ML estimates for materials that may not exist (not first-principles results)

NbSc2Ca3S6 (C2/m, #12) by ML-r²SCAN → Debye temperature 475 K
Sn3Sr2Sb (Fmmm, #69) by ML-r²SCAN → interband ε2 (1 eV) 26
Na6Ca2O8 (R3m, #160) by ML-r²SCAN → Young's modulus 80 GPa
Ti3HfC2S2 (P3m1, #156) by ML-r²SCAN → transverse sound speed 4.6 km/s
ZrTi2Ca3N6 (C2/m, #12), for T = 300 K by ML-r²SCAN → heat capacity weighted anharmonic linewidth percent of frequency 4.5
Cs2Ag6PdPbBr11 (Cm) by ML-r²SCAN+rVV10 → distance to the next conduction band 2.0 eV
Pt3Ni2Ta4 (Cmmm, #65) by ML-r²SCAN → volume 15 Å³ per atom
FeZr3Si12 (P4/mmm, #123) by ML-r²SCAN → states at Fermi level 0.35 per eV per atom